Calculated results with some random noise added

Task: estimate the approximate HSE06 hybrid DFT result for a complex of a C-on-As substitution and a N-on-As substitution in ZB gallium(III) arsenide.
Answer: E_bind for neutral pair from neutral constituents (positive = bound) -0.35 eV